Neural-network predictions for possibly hypothetical materials:

* K₂CdSnTeSeS₂ in Cc: ML-r2SCAN+rVV10 ΔE_f -0.93 eV/atom
* Ca₅Er₄SiTeAs₄S₂ in I4/mmm: ML-r2SCAN ΔE_f -1.76 eV/atom